Estimates from a network trained on simulations for materials that may not exist:

[ML-HSE06] TlRb2CsS3 (#12): predicted band gap with spin-orbit coupling = 2.73 eV
[ML-r²SCAN] Li2Ni8Ga3Al2Si (R-3m): largest atomic moment = 0.176 μB
[ML-r²SCAN] Ti2VB2 (P3) (remark: probably metallic, and in good metals electrons carry most of the heat): minimum lattice thermal conductivity = 2.27 W/(m K)
[ML-r2SCAN shifted to the HSE06 gap] Ni7BeC32O32 (#146): Abbe number = 12.1
[ML-r2SCAN+rVV10] LaPb3 (111) [Pm-3m]/AlNbO4 (001) [C2/m] interface: interface dipole = -0.07 eV
[ML-r²SCAN] Ir3LaGe2 (#191): plasmonic quality −ε1/ε2 at 633 nm = 0.23
[ML-r²SCAN] RhCoGe2 (#12): elastic constant (C12) = 116 GPa
[ML-r2SCAN+rVV10] CaZrO3 (001) [Pnma]/LaYO3 (100) [Pnma] interface, fit 2: interface dipole = 0.27 eV
[ML-r²SCAN] U2BP (#194): transverse sound speed = 2.58 km/s
[ML-r²SCAN] Mg4NiO5(20-1) slab (#12), from the bulk band edges: electron affinity = 0.86 eV
[ML-r²SCAN] Ru3CoMn4 (#47): Poisson ratio = 0.270
[ML-r2SCAN+rVV10] CsC4N2H4F2 (Imma): vibrational free energy (298 K) = 148 meV/atom